According to ML-r²SCAN, Al1 Cs3 Ga1 Li3 S6 in R-3, #148 has a shear modulus of 13.7 GPa.
According to ML-r²SCAN+rVV10, a-Se-Sb-Te-Si (29 at.% Sb, 15 at.% Te and 3 at.% Si, balance Se) (remark: a learned potential made the glass) has a density of 5.13 g/cm³.